Surrogate-model predictions for materials that may not exist (not first-principles results):

At the ML-r2SCAN meta-GGA level, Cr3TlS5 (C2/m) shows an electron density of states mass of 3.1 m_e.
According to ML-r²SCAN+rVV10, V12H12AlF2O6S (C2/c) has an electron density of states mass of 4.4 m_e.
At the ML-r²SCAN+rVV10 level, CdSrGeTeSe2 (P2/c) shows an electron density of states mass of 0.86 m_e.
According to ML-r²SCAN+rVV10, InGe2TaO8 (I-4m2) has an electron density of states mass of 0.61 m_e.
According to ML-r2SCAN meta-GGA, Zn2CaO3 (R-3m) has an electron density of states mass of 0.30 m_e.
According to ML-r²SCAN+rVV10, FeZr6Cl14 (Cmce) has an electron density of states mass of 10.9 m_e.
At the ML-r2SCAN meta-GGA level, tantalum oxide nitride (P1) shows an electron density of states mass of 1.29 m_e.
At the ML-r2SCAN meta-GGA level, CsCaCO3F (P-6m2) shows an electron density of states mass of 0.66 m_e.